| formula | symmetry | functional | remark | result |
|---|---|---|---|---|
| La3Sc8In9CuAg3 | I23 | ML-hybrid DFT (HSE06) | - | heat of formation -0.47 eV atom⁻¹ |
| Te2P3Se4S4N3Cl10 | P2_1/c | ML-r²SCAN+rVV10 | - | G 6.4 GPa |
| C12H8NaAs4O2 | P2_1/c | ML-r²SCAN+rVV10 | - | heat of formation -0.11 eV atom⁻¹ |
| Y2In/β-Ga2O3(010) interface | - | ML-r²SCAN with HSE06 band edges | this method failed a lab check | Schottky barrier Φn 0.09 eV |